Estimated by a model fitted to DFT

Formula & Method & Remark & Ideal work of separation (W_sep) [J/m2] \\
\hline
P2/c ZnWO4(110) on R-3m YOF(0001) & ML-r2SCAN+rVV10 & - & 0.6 \\
fcc Cu (100) on top of cubic CsCl (110) & ML-r2SCAN+rVV10 & this method failed a lab check: work of separation & 0.4 \\
trigonal PtS2 (0001) on top of cubic antiperovskite Na3OCl (110) & ML-r2SCAN+rVV10 & - & 0.5 \\
monoclinic Ta2Se3 (10-1) on top of tetragonal RuIn3 (001) & ML-r2SCAN+rVV10 & this method failed a lab check: work of separation & 0.8 \\